# Learned estimates of DFT results for real and hypothetical materials

* InTa4Te8 (F-43m): ML-r²SCAN+rVV10 predicted band gap 0.00 eV
* ScNbO4(010) (P2/c) covered by HfSi2(010) (Cmcm): ML-r²SCAN+rVV10 (remark: this method failed a lab check) work of separation 2.02 J/m²